ML estimates for known or invented materials (not simulated directly)

Task: estimate the ML-RPBE result for the (110) surface of Eu2Sn2O7 in Fd-3m.
Answer: hydrogen adsorption energy calculated with the RPBE functional -1.45 eV

Task: estimate the ML model of the study of adsorption in HSE06+D4 (starting from r²SCAN+rVV10's structures) result for Sr₂MgSiB₂O₈(014) in P1̄.
Answer: sulfur adsorption energy E_ads at the HSE06-D4 level 0.72 eV

Q: What does ML-RPBE give for Ti₃Pd₂Zn(110) in P4mm?
A: The hydrogen adsorption energy calculated with the RPBE functional is -0.77 eV.

Q: What does ML-RPBE give for Ca₇Sc₃O₂(010) in Cmmm?
A: The hydrogen adsorption energy calculated with the RPBE functional is -0.77 eV.